Estimated by a model fitted to DFT

Fm-3m La(110) on P6/mmm BaAg5(0001); surrogate r2SCAN+rVV10; ideal work of separation (W_sep): 2.13 J m⁻²
film of HoTl(110) (Pm-3m) on RbSmO2(10-14) (R-3m); surrogate r2SCAN+rVV10 (remark: this method failed a lab check: work of separation); ideal work of separation (W_sep): 1.1 J m⁻²